SiGe(110) covered by InBi
functional: ML-DFT-r2SCAN
interface energy: 0.65 J/m²